Throughout this document, values are a machine-learned model's estimates of what the named functional would produce, not calculations or measurements. Some random noise has been added.

For reference, the surrogate r2SCAN relaxed separation work for CaF2(111) covered first with 0.46 ML of Mg and then with Os(0001) (remark: not checked against measurements) is about 1.1 J m-2.
Within the surrogate r2SCAN approximation, the film-substrate work of separation (including relaxation, with the impurity remaining on the surface where it is more stable) for Cu(111) bonded to TeO2(101) with F impurities at 3.5e14 cm⁻² in between (remark: not checked against measurements) takes the value about 0.22 J m-2.
Here the work of separation after relaxation for the Ag(111)/α-cristobalite-structured SiO2(111) boundary decorated with 0.80 ML of B (remark: not checked against measurements) is given by surrogate r2SCAN as about 0.3 J m-2.
System: TiAl(101) on Ti-ended Ti5Si3(10-11) with 3.3 Cl atoms per square nanometre trapped beneath the film (remark: not checked against measurements); functional: surrogate r2SCAN; relaxed work of separation: 1.2 J m-2.
In surrogate r2SCAN, the relaxed separation work associated with an interface holding F at 1.13 monolayer coverage between Cd(0001) and BaWO4(001) (remark: not checked against measurements) is 0.5 J m-2.
